Formula  Space group  Method  Remark  Result
cubic AlAs (110)/cubic LiI (110) interface, fit 2  -  ML-r2SCAN+rVV10 with HSE06 band edges  -  valence offset (film less substrate) 1.4 eV
Ba2SrGe  Cmcm  ML-r²SCAN  without LO-TO splitting  highest zone-center phonon frequency 133 cm⁻¹